# Predictions of a model fitted to DFT for real and hypothetical materials

Ba3Al4O9 (space group P-1), Mn on Al's site, in the growth that favours it most by ML-r2SCAN with HSE06 band edges (remark: further charges may be stable) → formation energy at the VBM for charge state -1 4.36 eV